Estimates, from a fitted model

# ML-estimated volume per atom [Å³ per atom]; ML-estimated incompressibility [GPa]; ML-estimated Debye temperature [kelvin]
Ba17Dy16Zn8Pd4O57 | 14.69, 127, 359
Er$_{0.24}$Pr$_{2.76}$GaN$_{0.924}$O$_{0.14}$ | 23.5, 79, 272
O$_{11}$PbRu$_{2}$Se$_{2}$ | 13.62, 59, 307
rhombohedral CsGdSe$_{2}$ (R$\bar{3}$m, no. 166) | 32.8, 37.0, 195
AsBi$_{2}$Cl$_{16}$H$_{4}$ | 24.8, 11.5, 149
ClHf$_{2}$O | 17.06, 94, 265
Ga$_{7}$N$_{8}$ | 11.41, 206, 634
CdCuSSe | 22.1, 63, 214
As$_{2}$CrO$_{14}$V$_{5}$ | 12.71, 61, 409
BrCNOSr | 18.25, 34.7, 248
Bi$_{3}$Br$_{3}$Sn | 35.7, 20.6, 120
Ca$_{2}$O$_{2}$S$_{3}$Sb$_{2}$ | 21.1, 40.9, 252
AsBr2F20H13 | 11.44, 12.5, 220
Br$_{2}$H$_{4}$S$_{4}$Zr$_{5}$ | 16.45, 57, 315
Ce$_{3}$Ga$_{13}$Ir$_{4}$ | 17.88, 116, 268
As$_{3}$Eu$_{3}$Ga | 27.4, 49.6, 231